Q: What does ML-r2SCAN give for the (001) face of Sr2CaWN4 (space group Pmn21)?
A: The ionization energy is 2.55 eV.

Task: estimate the ML-r²SCAN+rVV10 result for the (100) face of TiCd14Bi2Ir2Se18 (space group P213).
Answer: ionization energy 5.00 eV

Q: What does ML-r2SCAN give for the (210) surface of BeGaAlSe4 (space group I-4)?
A: The ionization energy is 6.06 eV.

Task: estimate the ML-r2SCAN result for the (010) face of LiMgScMoN4 (space group Pc).
Answer: ionization energy 4.63 eV

Task: estimate the ML-r²SCAN+rVV10 result for the (101) face of NaZn2InTe4 (space group I-42m).
Answer: ionization energy 5.22 eV

Q: What does ML-r2SCAN give for the (010) face of Cu2ZnTi2Ta2O12 (space group Pnn2)?
A: The ionization energy is 6.89 eV.

Q: What does ML-r2SCAN give for the (011) face of NaAsTeO6 (space group Imma)?
A: The ionization energy is 5.92 eV.

Task: estimate the ML-r2SCAN result for the (-111) surface of HoPSe4 (space group P-1) (remark: 4f levels left out).
Answer: ionization energy 6.05 eV

Task: estimate the ML-r2SCAN result for the (001) surface of Ba2IrO4 (space group C2).
Answer: ionization energy 1.96 eV

Task: estimate the ML-r2SCAN result for the (0001) face of Na3CaMg3AlF14 (space group R-3m).
Answer: ionization energy 7.79 eV

Q: What does ML-r2SCAN give for the (511) face of KGeNbO5 (space group C2/c)?
A: The ionization energy is 6.21 eV.

Task: estimate the ML-r2SCAN result for the (0001) surface of Ca3Sn2Te6 (space group R-3c).
Answer: ionization energy 5.38 eV

Q: What does ML-r2SCAN give for the (100) face of RbCdScTe3 (space group Cmcm)?
A: The ionization energy is 4.58 eV.

Task: estimate the ML-r2SCAN result for the (110) surface of Mg2HgN2 (space group I4/mmm).
Answer: ionization energy 4.64 eV

Q: What does ML-r2SCAN give for the (001) surface of MnSb2S4 (space group C2/m)?
A: The ionization energy is 5.12 eV.

Q: What does ML-r2SCAN give for the (0001) surface of YCu3S3 (space group R-3)?
A: The ionization energy is 5.02 eV.

Q: What does ML-r²SCAN+rVV10 give for the (10-12) face of MgTe (space group P6422)?
A: The ionization energy is 5.51 eV.

Task: estimate the ML-r²SCAN+rVV10 result for the (001) face of CaLa2Ta2N6 (space group I4/mmm).
Answer: ionization energy 2.84 eV

Q: What does ML-r²SCAN+rVV10 give for the (101) surface of AgMgInTe3 (space group C2221)?
A: The ionization energy is 5.54 eV.

Q: What does ML-r²SCAN+rVV10 give for the (110) face of AlP (space group F-43m)?
A: The ionization energy is 5.97 eV.

Q: What does ML-r²SCAN+rVV10 give for the (010) surface of Nd3S2Cl5 (space group Pnma) (remark: 4f levels left out)?
A: The ionization energy is 6.97 eV.

Task: estimate the ML-r2SCAN result for the (11-20) surface of Na3Mg2SbO6 (space group R-3c).
Answer: ionization energy 4.40 eV

Task: estimate the ML-r²SCAN+rVV10 result for the (100) surface of FrAg2AsSe4 (space group I-42m).
Answer: ionization energy 5.06 eV

Task: estimate the ML-r2SCAN result for the (110) face of Ra2(Se2)2·H2Se (space group Fmm2).
Answer: ionization energy 4.89 eV